compound  symmetry  system  functional  remark  result
Be2CaMoO6  P21/c  Mo vacancy  ML-r2SCAN with HSE06 band edges  further charges may be stable  trap level E_t − E_v (−/0) 2.16 eV
RbNbO2F2  Fdd2  -  ML-r²SCAN  -  B_0 51.7 GPa
yttrium dodecaboride/AlGaN₂(0001̄) stack  -  -  ML-r²SCAN  -  interfacial energy 0.64 J/m^2
magnesium manganese telluride (Mg₃MnTe₄)  P4̄3m  -  ML-r²SCAN  -  shear elastic modulus 13.2 GPa
IrSF  R3̄m  -  ML-r2SCAN+rVV10  -  predicted bandgap energy 1.40 eV
Cu  Fm-3m  dilute Y solute  ML-r²SCAN  -  heat of solution ΔH_sol from the pure element 1.07 eV
sodium digermanate (Na₂Ge₂O₅)  Pbam  -  ML-r²SCAN  -  B_0 107 GPa
Ho-Co-Ni-Os compound Ho₄Co₇Ni₂Os  P4₂nm  -  ML-r²SCAN  4f levels left out  predicted bandgap energy 0.00 eV